Surrogate-model predictions

When the Y-on-Al substitution immediately neighbouring Cl on the N sublattice in w-AlN is calculated with ML-estimated HSE06, the neutral-state association energy is 0.4 eV. We ran ML-predicted HSE06 on a complex of Ge at a Ga site and Y at a Ga site in β-Ga2O3 and found that its binding energy (attraction positive) for Ge_Ga(+1) + Y_Ga(0) → Ge_Ga–Y_Ga(+1) is 0.05 eV.